Surrogate-model predictions for possibly hypothetical materials.

| Formula | Method | Remark | Metal gate effective work function [eV] |
|---|---|---|---|
| crystalline Lu3NbN4/a-HfSiO4 gate stack | ML-r2SCAN | a learned potential made the glass; this method failed a lab check | 4.0 |